{"formula": "Al2AsP", "sg": "R3m, rhombohedral", "case": "(11-20)-oriented surface, from the bulk band edges", "xc": "ML-HSE", "ionization energy [eV]": 5.9}
{"formula": "AgIn3P2O2", "sg": "P-4m2, tetragonal", "case": "(1 1 4)-oriented surface, from the bulk band edges", "xc": "ML-HSE", "ionization energy [eV]": 5.5}